Estimates, from a fitted model

For each compound: ML-estimated band gap E_g [electron-volts]; ML-estimated modulus of elasticity [GPa]; ML-estimated average volume per atom [Å³]
Ca0.6Sr2.4GeO = 0.85 85 25
Ba2ScGaTe5 = 0.98 43.4 34
Cd0.01Hg0.99S (#152) = 2.00 34.9 24
La4InAsS9 = 2.26 70 24
Sr2Ni0.64Zn0.36TeO6 = 3.82 133 12.5
CeAs0.02V0.98O4 = 1.86 120 14.7
La6MnSi0.5Ge1.5S14 = 2.36 75 23
Al0.28Ag1.72Se1.9 (#122) = 1.01 34.4 23
Y0.95Ho0.05OF = 7.07 178 13.3
HfGeTe2.4Se1.6 = 0.73 48.7 27
Cd0.85Hg0.15Se = 1.12 43.5 28
MgSi0.6Sn0.4AsP = 1.81 76 23
Sr0.07Pb0.93Se = 0.33 67 29
AgInAs2Se6 = 1.48 37.2 25
ZrNd2SnS7 = 1.39 87 22
Bi2O9PbTa2 = 3.21 159 13.8
F2 = 6.13 8.9 15.2
Rb0.1Cs0.9IO2F2 (Pca21) = 4.49 22.5 20
Ba0.8Cu0.2O = 2.02 92 18.5
Cu2CoAg1.3K0.7S2O2 = 1.08 59 16.6
MgGeAs2 (I-42d) = 1.50 71 24
Ba2V4(TeS6)3 = 1.40 33.4 24
Li2SiPbS4 = 2.65 55 20
Cd0.83Al0.17O = 2.63 137 12.5
Li0.06Mg2.94Sb2 = 0.86 39.1 26
Ag5PH2S4 = 2.32 29.6 18.1
Mg(NH3)2Br2 = 5.62 31.0 13.0
Ge0.1Ru0.9S1.96 = 1.32 243 15.4
TePbO4 = 3.18 88 14.2
Cs2SnBr0.41I5.59 = 1.25 13.4 44
Li2AgBO3 = 3.53 63 10.8
Na2CdS2 = 2.85 44.8 23